- Ag4Al3 (space group Immm): ML-r2SCAN plasma frequency 6.8 eV
- Sr6Y2BiW3O18 (space group Cmce, No. 64): ML-r2SCAN+U and HSE06 electronic permittivity 4.6